At the ML-r²SCAN+rVV10 level, glassy Te₂₇Ga₃.₅Zn₃.₅Sn₁.₁O₆₄.₉ (remark: a learned potential made the glass) shows a Young's modulus of elasticity of 48.4 GPa.
According to ML-r²SCAN+rVV10, amorphous Sr59P9In5S27 (remark: a learned potential made the glass) has a Young's modulus of elasticity of 32.5 GPa.